Estimates for ideal, clean interfaces

L12 Ni3Si(111)/layered LiNbO2(0001) interface / ML-predicted r2SCAN+rVV10 (remark: this method failed a lab check: work of separation) / work of interfacial separation: 1.1 J/m^2
orthorhombic YSi(001)/α-MoGe2(100) interface / ML-predicted r2SCAN+rVV10 / work of interfacial separation: 1.97 J/m^2
tetragonal MoO2(101)/orthorhombic PdF4(100) interface / ML-predicted r2SCAN+rVV10 (remark: this method failed a lab check: work of separation) / work of interfacial separation: 3.52 J/m^2
cubic GeTe(100)/trigonal BaMg2P2(10-11) interface / ML-predicted r2SCAN+rVV10 / work of interfacial separation: 0.76 J/m^2
orthorhombic V2C(110)/tetragonal CoPt(100) interface / ML-predicted r2SCAN+rVV10 / work of interfacial separation: 5.12 J/m^2
orthorhombic IrGe(101)/tetragonal MnPd(101) interface / ML-predicted r2SCAN+rVV10 / work of interfacial separation: 2.97 J/m^2
rhombohedral Zr3O(0001)/trigonal PtSe2(0001) interface / ML-predicted r2SCAN+rVV10 / work of interfacial separation: 2.35 J/m^2
Mo(110) on SrVO3(110) (cubic perovskite structure) / ML-predicted r2SCAN+rVV10 (remark: this method has passed no lab check, and failed one on pairs that react) / work of separation (WoS): 2.33 J/m^2
Pnma TiSi(210) on I41/amd MoB(001) / ML-predicted r2SCAN+rVV10 / work of interfacial separation: 3.67 J/m^2
MAX-phase Ti2AlN(10-10)/monoclinic Bi2O3(010) interface / ML-predicted r2SCAN+rVV10 (remark: this method failed a lab check: work of separation) / work of interfacial separation: 1.07 J/m^2
trigonal Se(10-10)/rhombohedral RbHoSe2(10-11) interface / ML-predicted r2SCAN+rVV10 / work of interfacial separation: 0.36 J/m^2
β′-NbRu(111)/trigonal CaMg2As2(10-11) interface / ML-predicted r2SCAN+rVV10 (remark: this method failed a lab check: work of separation) / work of interfacial separation: 2.23 J/m^2